* NiO4Zn3 in #115: ML-HSE06 enthalpy of formation -1.44 eV/atom